Task: estimate the ML-r2SCAN+rVV10 result for Ba$_{3}$Nd$_{2}$Ti$_{6}$Bi$_{4}$S$_{3}$ (Cmmm).
Answer: Drude plasma frequency 1.71 eV

Q: What does ML-r2SCAN, from the Fermi surface give for Th$_{15}$Zr$_{13}$Ga$_{12}$Si$_{3}$S$_{24}$ (Immm)?
A: The average plasma frequency is 2.54 eV.

Q: What does ML-r²SCAN give for Rb$_{2}$KZnF$_{6}$ (Fm$\bar{3}$m)?
A: The Drude plasma frequency is 0.87 eV.

Task: estimate the ML-r²SCAN result for ZrMnAl (Amm2).
Answer: Drude plasma frequency 1.65 eV

Task: estimate the ML-r²SCAN result for Sc$_{3}$NbPd$_{4}$ (Pmmm).
Answer: Drude plasma frequency 4.66 eV

Task: estimate the ML-r²SCAN result for Sc2Zr3Rh2 (C2/m).
Answer: Drude plasma frequency 2.68 eV

Q: What does ML-r²SCAN give for Pd$_{5}$Bi$_{2}$ (P6$_{3}$cm)?
A: The Drude plasma frequency is 2.93 eV.

Task: estimate the ML-r²SCAN result for SrIrAlSn (R3m).
Answer: Drude plasma frequency 4.52 eV

Task: estimate the ML-r²SCAN result for Mg5RhPt4 (P4/mmm).
Answer: Drude plasma frequency 5.75 eV

Task: estimate the ML-r²SCAN result for Ge$_{3}$MoN$_{3}$ (C2/c).
Answer: Drude plasma frequency 3.18 eV

Task: estimate the ML-r²SCAN result for PtCr$_{2}$Mg$_{6}$ (Immm).
Answer: Drude plasma frequency 3.44 eV

Q: What does ML-r2SCAN+rVV10 give for ordered In$_{5}$Bi$_{4}$Te$_{0.5}$S$_{0.5}$ (Immm)?
A: The Drude plasma frequency is 4.00 eV.